Estimates, from a fitted model

Sample: antimony monophosphide (SbP). Known ML-estimated optical dielectric constant: 18.
Recall that the ML-estimated Debye temperature θ_D of sodium beryllium fluoride (Na7Be3F13) is 437 kelvin.
Figure 3. Structure of Gd3W0.96Mo0.04O6Cl3, whose ML-estimated band gap is 3.5 electron volts.
The ML-estimated polycrystalline Poisson's ratio of hafnium titanium nitride (Hf0.02Ti0.98N0.93) is generally given as 0.25.
The ML-estimated bulk modulus of Y2Fe12P7 is 163 gigapascals.
CuLaSiS4 is associated with an ML-estimated band gap of 3.38 eV.
Moreover, iron rhodium selenide (FeRh2Se4) has an ML-estimated fundamental gap of 0.82 eV.
The accepted ML-estimated Debye temperature of GeLuMo [P6/mmm] is 230 K.
Regarding lithium nickel nitride (LiNiN), its ML-estimated energy of formation is 0.00 eV/atom.
In0.26Pb0.74B? ML-estimated average atomic volume is 17.3 Å³.
Na14As2N6O3 has an ML-estimated Poisson's ratio of 0.19.
Lab notebook, p. 12: KSbS3 (Immm), ML-estimated band gap = 1.9 eV
yeah Ga2Ti7Se6 (C2/m) has an ML-estimated bulk modulus of 84 GPa
Q: What is the ML-estimated Debye temperature of the Fe-Mo compound Fe0.22Mo0.78?
A: 590 K.
Ti3Ni3Sb4 has an ML-estimated band gap energy of 0.42 eV at room temperature.
The room-temperature ML-estimated thermal conductivity for sodium niobium sulfide (Na3NbS4) is approximately 4.91 W/m·K.